Task: estimate the ML-r²SCAN result for a (105) slab of Ag2ScSbO5 [I4/mmm].
Answer: E_surf 0.82 J m⁻²

Q: What does ML-r2SCAN+U give for a (10-10) slab of NdFeTeO6 [P-31c]?
A: The E_surf is 1.24 J m⁻².

Q: What does ML-r2SCAN+rVV10 give for a (331) slab of Cd4OS3 [P-43m]?
A: The E_surf is 0.70 J m⁻².

Q: What does ML-r²SCAN give for the (001) surface of CoNb13O33 [C2/m]?
A: The E_surf is 0.87 J m⁻².